Estimated by a model fitted to DFT

Within ML-r²SCAN+rVV10, orthorhombic As2O5(100)/tetragonal Cu2HgSiTe4(001) is found to have a work of separation per unit area of 1.31 J/m2. Within ML-r²SCAN+rVV10, P63/mmc PtSb(10-11) on P4/nmm BaHI(001) (remark: this method failed a lab check: work of separation) is found to have a work of separation per unit area of 0.49 J/m2. cubic Ti3AlC(100)/hexagonal Ti2AlN(0001) was studied in ML-r²SCAN+rVV10, where its work of separation per unit area equals 4.24 J/m2. Within ML-r²SCAN+rVV10, P4/mcc TaTe4(100) on Fddd TiSi2(111) is found to have a work of separation per unit area of 0.6 J/m2. Within ML-r²SCAN+rVV10, orthorhombic LaOS(111)/rhombohedral KLaTe2(0001) is found to have a work of separation per unit area of 0.62 J/m2. Within ML-r²SCAN+rVV10, tetragonal CoPt(101)/hexagonal Ho(10-10) is found to have a work of separation per unit area of 4.06 J/m2. tetragonal Pt3Ge(211)/cubic HfRu(110) was studied in ML-r²SCAN+rVV10, where its work of separation per unit area equals 4.53 J/m2. Within ML-r²SCAN+rVV10, tetragonal Mg2NF(001)/cubic Li2Te(111) is found to have a work of separation per unit area of 0.53 J/m2.